All results below come from a machine-learned surrogate that estimates what the named method would give; none is a calculation or measurement. Some random noise has been added.

As for the complex formed when an extra Nb atom between lattice sites joins a vacancy decorated with one Be on adjacent substitutional sites in silicon (remark: all defects neutral), the stepwise interstitial binding energy with estimated HSE06 comes out at 3.3 eV.
For the Cr-on-Si substitution in the first coordination shell of the Nb_i defect in SiGe, ordered as zinc blende (the real alloy is random) (remark: all defects neutral), the defect-pair binding energy expected from estimated HSE06 is 2.6 eV.
For reference, the estimated HSE06 capture energy (drop in energy on adding one neutral interstitial to the neutral cluster) for the Pt interstitial trapped by a monovacancy with three Ga substituted in its first shell in silicon is 3.65 eV.
Entry for the complex formed when the Ru interstitial joins the Ga2V cluster in silicon: estimated HSE06 trapping energy (energy released when the neutral cluster binds one more neutral interstitial) = 2.9 eV.
In estimated HSE06, the binding energy (neutral pair relative to its separate neutral parts, positive if bound) associated with SiGe, ordered as zinc blende (the real alloy is random) containing Nb at a site normally held by Ge and an interstitial Ni atom as nearest neighbours is about 2.3 eV.
Next is the defect in Ge made by adding Cl at an interstitial site to a monovacancy with one Bi substituted in its first shell, where estimated HSE06 puts the incremental binding energy (separate cluster and interstitial minus the combined complex, all neutral) at about 2.4 eV.
